Estimated by a model fitted to DFT

Cmmm Nb5B6(010) on Pnma CaTiO3(100) by ML-r²SCAN+rVV10 (remark: this method failed a lab check: work of separation) => work of separation (WoS) 2.71 J/m²
Mn5Si3-type Ti₅Si₃(0001) deposited on hexagonal BaAgP(0001) by ML-r²SCAN+rVV10 (remark: this method failed a lab check: work of separation) => work of separation (WoS) 1.72 J/m²
Pm-3m NdCd(100) on I4/mmm HfH2(112) by ML-r²SCAN+rVV10 => work of separation (WoS) 2.18 J/m²
cubic CoSi(110) deposited on cubic YbHg(110) by ML-r²SCAN+rVV10 => work of separation (WoS) 2.5 J/m²
orthorhombic Nb₅B₆(010) deposited on orthorhombic MgB₄(101) by ML-r²SCAN+rVV10 (remark: this method failed a lab check: work of separation) => work of separation (WoS) 3.27 J/m²
hexagonal Ru(0001) deposited on wurtzite-derived Mg₂PN₃(100) by ML-r²SCAN+rVV10 (remark: this method failed a lab check: work of separation) => work of separation (WoS) 1.85 J/m²
orthorhombic TiGe₂(010) deposited on trigonal MgAl₂C₂(0001) by ML-r²SCAN+rVV10 (remark: this method failed a lab check: work of separation) => work of separation (WoS) 1.23 J/m²
C2/m SrBi2O4(100) on P2/c ScTaO4(110) by ML-r²SCAN+rVV10 => work of separation (WoS) 0.48 J/m²
hexagonal LiPd(0001) deposited on orthorhombic Nb₅B₆(010) by ML-r²SCAN+rVV10 => work of separation (WoS) 4.03 J/m²
skutterudite CoSb₃(110) deposited on cubic HfPdSn(110) by ML-r²SCAN+rVV10 => work of separation (WoS) 2.63 J/m²
face-centered cubic Pt(111) deposited on hexagonal MgTe(112̄0) by ML-r²SCAN+rVV10 (remark: this method failed a lab check: work of separation) => work of separation (WoS) 1.73 J/m²
cubic La(100) deposited on PuBr3-type DyCl₃(001) by ML-r²SCAN+rVV10 (remark: this method failed a lab check: work of separation) => work of separation (WoS) 1.45 J/m²